These calculated values have been blurred a little, so none is exact.

For reference, the approximate r2SCAN Q (diffusion) for migration of the Pt_Cu–v_Cu pair in fcc copper is about 2.3 eV.
With approximate r2SCAN+rVV10 with HSE06 band edges, the valence band offset Ev(film) − Ev(substrate) for I41/amd Mg2NF(001) on Fm-3m NdN(100) (remark: 4f levels left out) is about -0.81 eV.
Property: relative energy of an interstitial in the bulk of InP (main interface site as zero); system: the In0.5Ga0.5As/InP(001) heterojunction with an interfacial Cl interstitial (1.43×10¹⁴ cm⁻²) (remark: a nearly equal site gives another shift); approximate HSE06 value: about 0.56 eV.
The approximate r2SCAN with HSE06 band edges functional places the Schottky barrier height for holes for a copper diselenide contact on 3C-SiC(110) (remark: this method failed its lab check) at about 1.33 eV.
